Estimated by a model fitted to DFT

Compound  Symmetry  System  Theory  Result
wurtzite GaN  -  Na substituting for Ga as a nearest neighbour of one Te atom in place of a host N atom  ML-estimated HSE06  binding energy (positive if they attract) (Fermi level at mid-gap) 1.5 eV
monoclinic hafnium oxide  P2₁/c, monoclinic  complex formed by a vanadium interstitial and hafnium-site magnesium  ML-hybrid DFT (HSE06)  pairing energy ((Mg_Hf–vanadiumᵢ)²⁻ from Mg_Hf²⁻ + vanadiumᵢ⁰, positive if bound) 0.57 eV
3C-SiC  -  nearest-neighbour pair of the K interstitial and substitutional Y on the C site  surrogate HSE06  binding energy evaluated at the valence band's top -0.59 eV
monoclinic ZrO2  -  substitutional C on the O site and Na at a site normally held by Zr side by side  estimated HSE06  complex binding energy, C_O(+6) + Na_Zr(-3) → C_O–Na_Zr(+3) 4.13 eV